Formula & Symmetry & Theory & E_f [eV/atom] \\
\hline
Co8Si2SrY & P6/mmm & ML-r²SCAN & -0.2 \\
Er5Sb2 & Cmcm & ML-r²SCAN & -0.8 \\